Cu3TiTe3I (space group R3m), temperature: 300; ML-r2SCAN+rVV10; mean lattice thermal conductivity with one isotope of each element at 300 K by the Boltzmann equation in r2SCAN: 2.98 W/(m K)
Mg4TiN4 (space group P-1), at 300 K; ML-r2SCAN meta-GGA; isotopically pure lattice thermal conductivity: 12.3 W/(m K)
Mg2ZnSnTe4 (space group #160); ML-r2SCAN meta-GGA; mean lattice thermal conductivity with one isotope of each element at 300 K by the Boltzmann equation in r2SCAN: 2.59 W/(m K)
BaSn3O4 (space group P-62c); ML-r2SCAN meta-GGA; mean lattice thermal conductivity with one isotope of each element at 300 K by the Boltzmann equation in r2SCAN: 3.6 W/(m K)
NaCoO2 (space group C2/m), at 300 K; ML-r2SCAN+U; isotopically pure lattice thermal conductivity: 37 W/(m K)
Hf2In4SiPdO14 (space group #12), T/K = 300; ML-r2SCAN meta-GGA; isotopically pure lattice thermal conductivity: 4.4 W/(m K)
BaAl2Se2S2 (space group Cccm), at 300 K; ML-r2SCAN+rVV10; isotopically pure lattice thermal conductivity: 3.11 W/(m K)
AgAlTeSe (space group #24), T/K = 300; ML-r2SCAN+rVV10; isotopically pure lattice thermal conductivity: 0.64 W/(m K)